ML-r²SCAN gives hexagonal Ti<sub>2</sub>Dy<sub>2</sub>GeN<sub>3</sub> (P6<sub>3</sub>/mmc, no. 194) an enthalpy of formation of -1.62 eV per atom.
ML-r²SCAN predicts that orthorhombic Zr<sub>2</sub>Si<sub>3</sub>TeO<sub>12</sub> (Cmmm, no. 65) has a shear elastic modulus of 101 GPa.
ML-r²SCAN gives monoclinic YBe<sub>12</sub>Si (C2/m, no. 12) an incompressibility of 115 GPa.
ML-r²SCAN gives hexagonal Sc<sub>4</sub>ZnSi<sub>2</sub>Sb (P-6m2, no. 187) a Drude plasma frequency of 3.17 eV.
ML-r²SCAN predicts that tetragonal LaY<sub>6</sub>Sb (P4/mmm, no. 123) has an enthalpy of formation of -0.26 eV per atom.
an ML model of the study of a defect (r2SCAN, against HSE06's band edges) gives a N-for-O substitution (N<sub>O</sub>) in cubic Ag<sub>4</sub>(SO<sub>4</sub>)Te (P2<sub>1</sub>3, no. 198) (remark: further charges may be stable) a formation energy of the defect with the Fermi level at mid-gap, under growth conditions that favour it of 3.41 eV.
ML-r2SCAN+rVV10 with HSE06 band edges predicts that Sc<sub>2</sub>Si<sub>2</sub>O<sub>7</sub>(110) (thortveitite type) with a RuAl(110) overlayer has a Schottky barrier to the conduction band of 1.99 eV.
ML-r2SCAN+rVV10 predicts that a-SiPON (29.5 at.% Si, 8.8 at.% P, 22.8 at.% O and 38.8 at.% N) (remark: a learned potential made the glass) has a density of 2.88 g/cm^3.
ML-r²SCAN predicts that tetragonal SrLaAuY (P4mm, no. 99) has a Drude plasma frequency of 2.43 eV.
ML-r²SCAN gives tetragonal YNi<sub>2</sub>Sn<sub>3</sub> (I4/mmm, no. 139) a Drude plasma frequency of 4.25 eV.
ML-r2SCAN+rVV10 predicts that the monolayer WSe<sub>2</sub>/NiSi<sub>2</sub>(111) interface has an energy per unit area to separate the interface into unrelaxed slabs of 0.36 J m-2.
ML-r²SCAN gives hexagonal LaPdIn (P-62m, no. 189) a Drude plasma frequency of 3.19 eV.
ML-HSE gives triclinic SrBi<sub>4</sub>O<sub>8</sub> (P-1, no. 2) a predicted band gap E<sub>g</sub> of 2.12 eV.
ML-r2SCAN+rVV10 with HSE06 band edges gives the monolayer α-In<sub>2</sub>Se<sub>3</sub> (octahedral In down)/Pd(100) interface (remark: this method failed a lab check) a Schottky barrier to the conduction band of -0.15 eV.
ML-r²SCAN gives the Ni impurity in Rh at T = 600 K a GB segregation free energy of -0.20 eV.
ML-r²SCAN gives trigonal SrGaGeH (P3m1, no. 156) (at T = 300 K) a κ<sub>lat</sub> without phonon-isotope scattering of 8.3 W/m-K.
ML-r²SCAN predicts that tetragonal Rb<sub>4</sub>Ca<sub>3</sub>F<sub>10</sub> (I4/mmm, no. 139) has an electron effective mass m* of 0.56 m_0.
ML-r2SCAN+rVV10 with HSE06 band edges predicts that the monolayer SnS/Rh(100) interface (remark: this method failed a lab check) has a Schottky barrier to the conduction band of 0.62 eV.
ML-r²SCAN predicts that triclinic Na<sub>2</sub>MgMn<sub>2</sub>W<sub>6</sub>O<sub>16</sub> (P1, no. 1) has an incompressibility of 128 GPa.
ML-r²SCAN predicts that a dilute Pd solute in cubic V (Pm-3n, no. 223) has a heat of solution with respect to the pure elemental solute of -1.08 eV.
ML-HSE gives cubic Zn<sub>4</sub>GeSiO<sub>8</sub> (F-43m, no. 216) a predicted band gap E<sub>g</sub> of 3.85 eV.
ML-r²SCAN predicts that triclinic BaSrMg<sub>2</sub>Ta<sub>2</sub>N<sub>6</sub> (P-1, no. 2) has an effective mass of a hole (m*<sub>h</sub>) of 2.59 m_0.
ML-r2SCAN+rVV10 with HSE06 band edges predicts that F-43m ZnSe(110) on R-3c LaAlO3(01-12), fit 3 has a hole barrier from ZnSe into LaAlO<sub>3</sub> of 1.49 eV.
ML-r²SCAN gives orthorhombic RuNiB (Fdd2, no. 43) an enthalpy of formation of -0.20 eV per atom.
ML-r2SCAN+rVV10 predicts that tetragonal ZnMo<sub>7</sub>Se<sub>16</sub> (P4mm, no. 99) has an enthalpy of formation of -0.63 eV per atom.
ML-r²SCAN predicts that hexagonal ScZr<sub>2</sub>Al<sub>2</sub> (P6<sub>3</sub>/mmc, no. 194) has a Drude plasma frequency of 3.15 eV.
ML-r2SCAN with HSE06 band edges predicts that a missing O atom (V<sub>O</sub>) in monoclinic Ge(SeO<sub>3</sub>)<sub>2</sub> (P2<sub>1</sub>/c, no. 14) (remark: further charges may be stable) has an E(+1/0) - E<sub>VBM</sub> of 2.41 eV.
ML-r²SCAN gives the (111) surface of C21H14BrNO (P-1) a surface energy of 0.03 J m-2.
ML-r²SCAN predicts that the (001) facet of tetragonal VAu<sub>3</sub> (P4/mmm, no. 123) has a work function φ of 4.81 eV.
ML-r²SCAN predicts that CuY2SeS3 (Fmm2) has a Drude plasma frequency of 2.18 eV.
an ML model of a dielectric-dependent hybrid with spin–orbit coupling predicts that β-Al<sub>1.25</sub>In<sub>0.5</sub>Ga<sub>0.25</sub>O<sub>3</sub>/β-(Al<sub>x</sub>Ga<sub>1−x</sub>)<sub>2</sub>O<sub>3</sub> (x = 0.75), strained to β-Al<sub>0.25</sub>Ga<sub>1.75</sub>O<sub>3</sub> (010) (remark: this method failed a lab check) has an electron barrier from β-Al<sub>1.25</sub>In<sub>0.5</sub>Ga<sub>0.25</sub>O<sub>3</sub> into β-Al<sub>1.5</sub>Ga<sub>0.5</sub>O<sub>3</sub> of 1.14 eV.
ML-RPBE predicts that the (100) facet of tetragonal LaGa<sub>2</sub>Al<sub>2</sub> (P4/nmm, no. 129) has a RPBE ΔE<sub>ads</sub>(*N) of -0.86 eV.